Al2Zn17InCo (R3) | ML-r2SCAN meta-GGA (remark: without LO-TO splitting) | highest phonon wavenumber at q = 0 (without LO–TO splitting) 276 cm^-1
Ba3Ti3MnSnO13 (P63mc) | ML-r2SCAN+U (remark: without LO-TO splitting) | highest phonon wavenumber at q = 0 (without LO–TO splitting) 815 cm^-1
Ag2MgGeSe4 (I-4) | ML-r2SCAN+rVV10 (remark: without LO-TO splitting) | highest phonon wavenumber at q = 0 (without LO–TO splitting) 300 cm^-1
Ba2MoO5 (Pca2_1) | ML-r2SCAN meta-GGA (remark: without LO-TO splitting) | highest phonon wavenumber at q = 0 (without LO–TO splitting) 857 cm^-1
KNaCuAsS4 (I-4) | ML-r2SCAN+rVV10 (remark: without LO-TO splitting) | highest phonon wavenumber at q = 0 (without LO–TO splitting) 387 cm^-1
BiYSe3 (R3c) | ML-r2SCAN+rVV10 (remark: without LO-TO splitting) | highest phonon wavenumber at q = 0 (without LO–TO splitting) 205 cm^-1
LaCu3(OH)6F3 (P-3m1) | ML-r2SCAN meta-GGA (remark: without LO-TO splitting) | highest phonon wavenumber at q = 0 (without LO–TO splitting) 3628 cm^-1
Ge2Si2O7 (C2/m) | ML-HSE06 hybrid DFT (remark: without LO-TO splitting) | highest phonon wavenumber at q = 0 (without LO–TO splitting) 1188 cm^-1
KAgSO4 (R-3m) | ML-r2SCAN meta-GGA (remark: without LO-TO splitting) | highest phonon wavenumber at q = 0 (without LO–TO splitting) 1143 cm^-1
BaSr3S4 (Cmmm) | ML-r2SCAN+rVV10 (remark: without LO-TO splitting) | highest phonon wavenumber at q = 0 (without LO–TO splitting) 250 cm^-1
CdMo2(PO4)3 (Cc) | ML-r2SCAN+U (remark: without LO-TO splitting) | highest phonon wavenumber at q = 0 (without LO–TO splitting) 1202 cm^-1
Hf15CuSi14Ni9 (P222) | ML-r2SCAN meta-GGA (remark: without LO-TO splitting) | highest phonon wavenumber at q = 0 (without LO–TO splitting) 414 cm^-1
ZnPd2F8 (C2/m) | ML-r2SCAN meta-GGA (remark: without LO-TO splitting) | highest phonon wavenumber at q = 0 (without LO–TO splitting) 591 cm^-1
Ti3Co5SbO14 (C2/m) | ML-r2SCAN+U+rVV10 (remark: without LO-TO splitting) | highest phonon wavenumber at q = 0 (without LO–TO splitting) 767 cm^-1
MoAs2O7 (P2_1/c) | ML-r2SCAN+D4 (remark: without LO-TO splitting) | highest phonon wavenumber at q = 0 (without LO–TO splitting) 1028 cm^-1
Cs4HfIn3TeAsSe6 (P1) | ML-r2SCAN+rVV10 (remark: without LO-TO splitting) | highest phonon wavenumber at q = 0 (without LO–TO splitting) 269 cm^-1